Output of a DFT surrogate (not first-principles results).

At the ML-r2SCAN+rVV10 with HSE06 band edges level, hexagonal CdS(10-10)/cubic Si(100) shows a band offset CBM(CdS) − CBM(Si) of -0.28 eV. According to ML-r2SCAN+rVV10 with HSE06 band edges, I-4 Cu2ZnSnS4(100) on Fm-3m K2O(110) has a band offset CBM(Cu2ZnSnS4) − CBM(K2O) of -1.92 eV. According to ML-r2SCAN+rVV10 with HSE06 band edges, P21/c HfO2(11-1) on Ibam SiSe2(010) has a band offset CBM(HfO2) − CBM(SiSe2) of 1.77 eV. At the ML-r2SCAN+rVV10 with HSE06 band edges level, cubic GaP(100)/B1 NaH(100) shows a band offset CBM(GaP) − CBM(NaH) of -0.47 eV. At the ML-r2SCAN+rVV10 with HSE06 band edges level, tetragonal MgAs4(100)/tetragonal BaTiO3(100) shows a band offset CBM(MgAs4) − CBM(BaTiO3) of 0.90 eV. At the ML-r2SCAN+rVV10 with HSE06 band edges level, cubic CuI(110)/kesterite-type Cu2ZnSnS4(100) shows a band offset CBM(CuI) − CBM(Cu2ZnSnS4) of 1.56 eV. At the ML-r2SCAN+rVV10 with HSE06 band edges level, orthorhombic TcP3(100)/trigonal Ge2Sb2Te5(0001) shows a band offset CBM(TcP3) − CBM(Ge2Sb2Te5) of 0.16 eV. According to ML-r2SCAN+rVV10 with HSE06 band edges, P42/mnm SnO2(100) on I4/m Ga2Te5(100) has a band offset CBM(SnO2) − CBM(Ga2Te5) of -1.29 eV. At the ML-r2SCAN+rVV10 with HSE06 band edges level, hexagonal InGaO3(10-10)/cubic BAs(110) shows a band offset CBM(InGaO3) − CBM(BAs) of -1.46 eV. According to ML-r2SCAN+rVV10 with HSE06 band edges, cubic Xe(110)/orthorhombic FeSe2(001) has a band offset CBM(Xe) − CBM(FeSe2) of 2.32 eV. According to ML-r2SCAN+rVV10 with HSE06 band edges, hexagonal BeO(10-10)/rock-salt SrPo(100) has a band offset CBM(BeO) − CBM(SrPo) of 3.76 eV. At the ML-r2SCAN+rVV10 with HSE06 band edges level, B1 MgO(100)/normal spinel MgIn2S4(100) shows a band offset CBM(MgO) − CBM(MgIn2S4) of 4.40 eV.